{"formula": "columbite-type ZnV2O6", "case": "substitutional Mo on the vanadium site (Mo_{V})", "xc": "ML-r2SCAN with HSE06 band edges", "remark": "further charges may be stable", "(0/+) thermodynamic transition level above the valence band edge [eV]": 2.59}
{"formula": "Nb4Co5Sb5", "sg": "No. 82", "case": "substitutional Se on the Sb site (SeSb)", "xc": "ML-hybrid DFT (HSE06)", "remark": "further charges may be stable", "(0/+) thermodynamic transition level above the valence band edge [eV]": 1.38}